Surrogate-model predictions

## Ti₃AlC(100) [Pm3̄m] grown on LaS(100) [Fm3̄m]
ML-predicted r²SCAN+rVV10 results
work of interfacial separation: 2.1 J/m²

## V₃B₄(001) [Immm] grown on RuSb₂(101) [Pnnm]
ML-predicted r²SCAN+rVV10 results
remark: this method failed a lab check: work of separation
work of interfacial separation: 3.49 J/m²

## CuGaO₂(011̄2) [R3̄m] grown on ZnCl₂(100) [Pna2₁]
ML-predicted r²SCAN+rVV10 results
work of interfacial separation: 0.83 J/m²

## LaSn₃(100) [Pm3̄m] grown on LaBi(100) [Fm3̄m]
ML-predicted r²SCAN+rVV10 results
work of interfacial separation: 1.35 J/m²